Provenance: each value below was estimated by a machine-learned model emulating the named method, and none was calculated or measured. Some random noise has been added.

For Zn occupying one Ge site next to an extra Nb atom between lattice sites in germanium, the binding energy (separated minus paired, all defects neutral) at the estimated HSE06 level of theory is about 1.78 eV.
Result for a pair of adjacent defects in silicon comprising Se on a host lattice site and the W-on-Si substitution, estimated HSE06 level, pair binding strength (energy by which the neutral pair lies below its separate neutral constituents): about 1.7 eV.
Our estimated HSE06 estimate of the pairwise binding energy for the Au_i defect next to substitutional Pd on the Mg site in MgO (Fm-3m) (remark: all defects neutral) is 5.88 eV.
The estimated r2SCAN+rVV10 data give the relaxed work of separation for Au(111) deposited over 4.8 atoms/nm² of Cr on Si-ended X1 oxyorthosilicate-type La2SiO5(010) (remark: this method failed a lab check: a work of adhesion's change between two substrates) as 1.53 J/m2.
The entry for Pd(111) in contact with S-ended 211 MAX-type Ti2SC(0001) across an interface containing B at a dose of 9.7e14 cm^-2 (remark: not checked against measurements) records the estimated r2SCAN relaxed interfacial work of separation as 1.0 J/m2.
With estimated HSE06, the neutral-state binding energy for the Ca_Ti substitutional defect adjacent to the Nb interstitial in rutile TiO2 is 5.30 eV.
The estimated r2SCAN+rVV10 number for the relaxed separation work (lower of the values for leaving the impurity on the film or on the substrate) of a layer of Au(111) on a substrate of ζ-Fe2N-type W2C(111) with C at 0.46 monolayer coverage sandwiched between them (remark: this method has passed no lab check, and failed one on pairs that react) is 1.9 J/m².
For the neutral-pair binding energy (positive when the pair is more stable than its separate neutral parts) of one Fe atom in an interstitial position and an interstitial Fe atom on neighbouring sites in SiO2, estimated HSE06 yields about 1.52 eV.
For the Sn(100)/MoN(0001) (δ-MoN structure) boundary decorated with a sheet density of 1.2e15 Cl atoms per cm² (remark: this method has passed no lab check, and failed one on pairs that react), estimated r2SCAN+rVV10 gives the relaxed film-substrate work of separation as about 1.3 J/m².
Applied to the Al_i defect paired with a single Hf atom replacing Mg at nearest-neighbour distance in MgO (Fm-3m), estimated HSE06 gives the binding energy (drop in energy from two distant neutral defects to one neutral pair) as about 1.3 eV.
Estimated r2SCAN segregation energy (energy change on moving the dopant from inside the semiconductor to its most stable interface site) for the Ag_i defect at the interface of TiPt3 on Ge(001) (remark: an idealized interface): -1.11 eV.
Note that the estimated r2SCAN best-site segregation energy (interface minus semiconductor interior) for In on the Si sublattice sitting between the amorphous HfTiO4 film and the Si(001) surface (remark: an idealized interface; a learned potential made the glass) is -0.1 eV.
Here the binding energy (separated minus paired, all defects neutral) for the Na interstitial and a single W vacancy on neighbouring sites in bulk 2H-WS2 is given by estimated HSE06 as about 1.4 eV.
The value we adopt for the estimated HSE06 binding energy (drop in energy from two distant neutral defects to one neutral pair) of a defect pair in SiGe, ordered as zinc blende (the real alloy is random) with the Y_Si substitutional defect next to a single S interstitial is 1.9 eV.
Estimated HSE06 puts the neutral complex binding energy for GeO2 (P42/mnm) containing one F atom in place of a host O atom and Ca on the Ge sublattice as nearest neighbours at 4.29 eV.
